Surrogate-model predictions

* 2H-WSe2, sulfur–molybdenum defect pair (S_{Se}–Mo_{W}): surrogate HSE06 binding energy (positive if they attract) (between neutral defects) -0.07 eV